Task: estimate the ML-HSE06 result for Al1 La1 O4 Ra1 (P212121).
Answer: sub-bandgap reflectance 0.099

Q: What does ML-r2SCAN+rVV10 give for Cs2Nb3Br9 (C2/m)?
A: The energy separation between the two lowest conduction bands is 0.08 eV.